## In14O20(SO4) (space group Cm)
ML-HSE06 results
ion-clamped dielectric constant: 3.82

## TaGa$_4$Cl$_2$O$_7$ (space group Amm2), temperature: 300
ML-r2SCAN+rVV10 results
isotope-pure κ$_{ph}$ at T = 300 K, averaged over directions (BTE, r2SCAN): 5.0 W/mK

## Cs$_3$Mg$_2$NpSe$_6$ (space group C2/m)
ML-HSE06 results
estimated band gap: 1.39 eV

## Sr$_2$Mg$_2$TiAl$_3$N$_7$ (space group Pmma)
ML-r2SCAN results
ε$_s$: 15.3